Estimates for ideal, clean interfaces

estimated r2SCAN+rVV10 predicts that a tetragonal InBi(102)/β-Ta₂N(101̄0) stack has a work of separation of 2 J/m².